Cr<sub>2</sub>MnAl (space group Immm, No. 71), (0 1 1) facet by ML-BEEF-vdW, on RPBE's structures → BEEF-vdW adsorption energy of CO -1.88 eV
La<sub>4</sub>Zn<sub>2</sub>Ge<sub>7</sub>Pt<sub>4</sub> (space group P6<sub>3</sub>/mmc, No. 194), (10-10) facet by ML-r²SCAN → meta-GGA (r2SCAN) adsorption energy for *O -1.47 eV
Sm<sub>3</sub>Mg<sub>6</sub>Mn<sub>3</sub>Zn<sub>2</sub>Bi<sub>5</sub> (space group I4/mmm, No. 139), (0 0 1) facet by ML-RPBE → RPBE adsorption energy of S -1.32 eV
Ba3Fe3NbSi2O14 (space group P321), (11-23) surface by an ML model of the study of adsorption in HSE06 (starting from r2SCAN's structures) → HSE06 adsorption energy of H -1.06 eV
TmCoSb (space group I4mm, No. 107), (1 1 0) facet by ML-RPBE → RPBE adsorption energy of H -0.75 eV
YHf3Zr3SbSe6 (space group R3m), (11-20) surface by ML-RPBE → RPBE adsorption energy of N -1.61 eV
γ-brass Ag<sub>5</sub>Zn<sub>8</sub>, (1 1 0) facet by ML-RPBE → RPBE adsorption energy of H 0.23 eV
TiPt (space group P2<sub>1</sub>/m, No. 11), (1 0 0) facet by ML-r²SCAN → NH<sub>3</sub> adsorption energy (r2SCAN) -1.11 eV